A fitted model's guesses for possibly hypothetical materials

[ML-DFT-r2SCAN] HfCo2Si2 (Pbcm, #57): ρ(300 K) = 36.2 micro-ohm cm
[ML-r2SCAN+rVV10 with HSE06 band edges] Pb3SnO4 (P4/mmm, #123), Sn monovacancy (V_Sn) (remark: further charges may be stable): transition level ε(0/-) measured from the VBM = 0.06 eV
[ML-r2SCAN with HSE06 band edges] GaV4Te4Se4 (F-43m, #216), As at the Se position (As_Se) (remark: further charges may be stable): transition level ε(0/-) measured from the VBM = 0.30 eV
[an ML model of the study of adsorption in HSE06+D4 (starting from r2SCAN's structures)] TaCoSi (Pnma, #62), (101)-oriented surface: ΔE_ads of H (HSE06-D4) = -1.25 eV
[ML-r2SCAN with HSE06's shift] Ag52Ti48 metallic glass (remark: a learned potential made the glass; this method failed a lab check): predicted optical gap E_opt from Tauc extrapolation = 2.42 eV
[ML-r2SCAN+rVV10] UTa2OS6Cl6 (P-1, #2): predicted bandgap energy = 1.05 eV
[ML-r2SCAN+rVV10] Nb3CoSI2Br7 (C2/c, #15): compression modulus = 25.1 GPa
[ML-DFT-HSE06] K9Na3Ti4O14 (P-1), (02-3) surface, from the bulk band edges: ionisation energy = 4.78 eV
[ML-DFT-r2SCAN] NbNi4Zr (F-43m, #216), (211)-oriented surface: WF = 4.18 eV
[ML-DFT-PBEsol] GdScO3 (C222_1, #20): static dielectric constant ε0 = 24.7
[ML-DFT-r2SCAN] K3Sc3Cu2Sb2 (P-31m, #162): formation energy = -0.45 eV atom⁻¹
[ML-DFT-r2SCAN] Ca2Pd2Cu (Immm, #71): formation energy = -0.56 eV atom⁻¹
[ML-DFT-r2SCAN] a-SiO2/(Te,Ti)Ox/a-HfO2 (Te:Ti = 75:25 in the interlayer) (remark: a learned potential made the glass; this method failed a lab check; the HfO2 is largely crystalline): ΔVth = -0.784 V
[ML-DFT-r2SCAN] KGdMo2O8 (Pbcn, #60), (010)-oriented surface: ionisation energy = 5.92 eV
[ML-DFT-r2SCAN] a-Mo48Co6Zr3B43 (remark: a learned potential made the glass; the modulus is about 15% above a fully relaxed glass's): Young's modulus = 263 GPa
[ML-r2SCAN, quasi-harmonic to first order] Rh2Zn (I4/mcm, #140): r2SCAN-calculated average linear thermal expansivity at T = 300 K = 11.1 ppm/K